Output of a DFT surrogate for real and hypothetical materials (not calculations)

We ran ML-r2SCAN+U on triclinic NiV₂Se₂O₁₀ (P1̄) (at 300 K) and found that its tunnelling percent of conductivity is 9.6. When monoclinic Ra₂CrSeO₆ (P2₁/c) is calculated with ML-r2SCAN+U, the universal anisotropy index is 1.01. We ran ML-r2SCAN on In4Sn6As2Pd3Au (P-3m1) and found that its daylight through a 10 nm film is 17.2 %. When monoclinic Pd₅Ag₇ (C2/m) is calculated with ML-r2SCAN, the states at the Fermi level is 0.320 per eV per atom. When BaSc2Sb2O (P4/mmm) is calculated with ML-r2SCAN+rVV10, the daylight through a 10 nm film is 43.3 %. When SrCaCr(PO4)2 (Pmn21) is calculated with ML-r2SCAN, the elastic constant (C66) is 36.5 GPa. We ran ML-r2SCAN+rVV10 on tetragonal Na₁₃Ta₄Ni₂WTe₂₀ (P4̄2m) and found that its magnetisation is 0.010 T. When Mg26O25 (Pmmm) is calculated with ML-r2SCAN, the Poisson ratio is 0.198. We ran ML-r2SCAN with HSE06 band edges on interstitial S in cubic ordered ZnS₀.₁₂₅Se₀.₈₇₅ (F4̄3m) (in the growth that favours it most) (remark: further charges may be stable) and found that its formation energy with Fermi level at valence band top (charge 0) is 2.25 eV. We ran ML-r2SCAN on Mg2InZn4Ge3 (P-4m2) and found that its elastic constant (C13) is 45 GPa. When orthorhombic CaSn₂O₅ (Pbam) is calculated with ML-HSE06, the reflectance below the gap is 0.097. We ran ML-r2SCAN on monoclinic SbS₂Cl (Cc) and found that its ionic permittivity is 15.6.